Source of all values: a machine-learned model estimating the named method's output, not calculations or measurements. Some random noise has been added.

Density functional theory with surrogate r²SCAN puts the solute segregation energy (energy with the dopant at its preferred interface site less that with it in the semiconductor) for the MoIr3 (relaxed from COD 1523680)/SiGe(100) interface with an extra Al atom between lattice sites (remark: an idealized interface) at -4.1 eV.
Entry for a single Al atom replacing Ge where Ca2In meets Ge(110) (remark: an idealized interface): surrogate r²SCAN best-site segregation energy = -0.77 eV.
The surrogate r²SCAN functional places the dopant segregation energy (positive if the dopant prefers the semiconductor interior to every interface site) for an extra Mn atom between lattice sites at the Si(100) face beneath a layer of Ta2Ni (remark: an idealized interface) at -3.92 eV.
For Bi on the Si sublattice at the interface of Gd3Si5 (AlB2 type with ordered vacancies) on SiGe(110) (remark: an idealized interface), surrogate r²SCAN gives the solute segregation energy (energy with the dopant at its preferred interface site less that with it in the semiconductor) as -2.2 eV.
In the case of As on a host lattice site at the junction of CuAl (relaxed from COD 9017528) and Si(110) (remark: an idealized interface), the dopant segregation energy from surrogate r²SCAN is -1.0 eV.
The entry for the Ni_i defect placed at the VGe2 (CrSi2 type)-on-Si(110) interface (remark: an idealized interface) records the surrogate r²SCAN solute segregation energy (energy with the dopant at its preferred interface site less that with it in the semiconductor) as about -1.5 eV.
Based on surrogate r²SCAN, the segregation energy (final minus initial energy as the dopant leaves the semiconductor interior for the best interface site) for Na at an interstitial site at the interface of Si(100) with an overlayer of Tl (hcp) (remark: an idealized interface) is estimated at -1.68 eV.
We consider interstitial Cl in the interfacial region of La/Ge(111) (remark: an idealized interface), for which the surrogate r²SCAN segregation energy (final minus initial energy as the dopant leaves the semiconductor interior for the best interface site) is -5.0 eV.
Our surrogate r²SCAN estimate of the bulk-to-interface transfer energy (dopant energy at the best interface site minus that in the semiconductor) for the Na_i defect at the Si(110) face beneath a layer of HfOs (remark: an idealized interface) is -0.8 eV.
For the segregation energy of the C_i defect placed at the Er3Si5 (AlB2 type with ordered vacancies)-on-Ge(100) interface (remark: an idealized interface), surrogate r²SCAN yields -2.9 eV.
If surrogate r²SCAN is used for the Ni2Si/Ge(111) interface with P on the Ge sublattice (remark: an idealized interface), the resulting bulk-to-interface segregation energy is -1.3 eV.
Our surrogate r²SCAN estimate of the segregation energy (minimum dopant energy over interface sites minus its energy within the semiconductor) for an interface between Y and SiGe(100) containing one Nb atom in an interstitial position (remark: an idealized interface) is -1.9 eV.
Next is O at an interstitial site at the interface of YC2 on Si(110) (remark: an idealized interface), where surrogate r²SCAN puts the dopant segregation energy (positive if the dopant prefers the semiconductor interior to every interface site) at about -0.20 eV.
For a system consisting of the In-on-Si substitution at the buried interface of Er-covered Si(100) (remark: an idealized interface), the surrogate r²SCAN minimum segregation energy (interface minus semiconductor interior, at the most favourable site) is about -2.01 eV.
If surrogate r²SCAN is used for the Ti interstitial placed at the CaAl2 (relaxed from COD 1010450)-on-Si(100) interface (remark: an idealized interface), the resulting interface segregation energy (referenced to the dopant inside the semiconductor, negative if the best interface site attracts it) is about -0.81 eV.
Result for Bi at a site normally held by Ge at the plane of contact between TaRh3 (relaxed from COD 1537859) and Ge(110) (remark: an idealized interface), surrogate r²SCAN level, best-site segregation energy (interface minus semiconductor interior): -1.16 eV.
The segregation energy (negative when the best interface site is more stable than a site inside the semiconductor) obtained with surrogate r²SCAN for a single Pd interstitial at the junction of TiGe2 and Si(111) (remark: an idealized interface) is -1.8 eV.
